AgTaO3/Ba0.5Pb0.5Sn0.25Ti0.75O3 interface, coherently strained to (001)-oriented La0.5Bi0.5ScO3 / an ML model of a dielectric-dependent hybrid + spin-orbit coupling (remark: this method failed a lab check) / valence band offset ΔEv (positive if lower in the second layer): 0.02 eV
MgF2 (magnesium fluoride) (Pnma, No. 62) / ML-r2SCAN / static dielectric constant ε0: 6.15
a-Fe0.5Zr0.2Si0.17B0.13 / ML-r2SCAN (remark: a learned potential made the glass) / formation energy per atom: -0.19 eV/atom
Li3UF6 (P2_1/m, No. 11) / ML-r2SCAN+U / electron band mass: 1.61 m_0
NiTi3Te6 (R-3, No. 148), single Ni ↔ Ti site swap, charge: 0 / ML-r2SCAN / energy cost of swapping two nearby atoms: 1.18 eV
Sr7MnOsTe7O32 (P2_1, No. 4) / ML-r2SCAN+U+rVV10 / predicted electronic band gap: 0.99 eV
Ga2Sn2O7 (P21/c) / ML-r2SCAN+rVV10 / electron band mass: 0.268 m_0
ordered MgSe0.8Te0.2 (Immm, No. 71) / ML-r2SCAN / electron band mass: 0.29 m_0
C24H23BrO3 (P1, No. 1) / ML-r2SCAN+rVV10 / shear modulus: 4.70 GPa
film of Ta5B6 on GaN(000-1) / ML-r2SCAN / specific interfacial energy: 1.69 J/m2
film of LaIr2 on CdS(0001) / ML-r2SCAN with HSE06 band edges (remark: this method failed a lab check) / barrier height ΦBn: -0.39 eV
film of TaCr2 on ZnO(0001) / ML-r2SCAN with HSE06 band edges (remark: this method failed a lab check) / barrier height ΦBn: -0.60 eV
amorphous As16S62Se22 / ML-r2SCAN+D3 (remark: a learned potential made the glass) / formation energy per atom: 0.04 eV/atom
ZnGe3S4 (Pm, No. 6) / ML-r2SCAN+rVV10 / shear modulus: 26.3 GPa
MgCd5HgTe3Se4 (P3m1, No. 156), Se-on-Cd antisite defect (Se_Cd) / ML-r2SCAN+rVV10 with HSE06 band edges (remark: further charges may be stable) / trap level Et − Ev (−1/0): 0.88 eV
Pb4Ho3InO14 (Pnn2, No. 34) / ML-r2SCAN / bulk modulus B0: 154 GPa